Machine-learning estimates, not calculations

Q: What does ML-estimated r2SCAN meta-GGA give for diffusion of interstitial C in β-N4Si3 [P63/m, #176] (charge state 0)?
A: The migration barrier is 1.13 eV.

Task: estimate the surrogate r2SCAN meta-GGA result for diffusion of interstitial Sn in bulk 2H-S2W [P63/mmc, #194] (charge state +2).
Answer: migration barrier 1.41 eV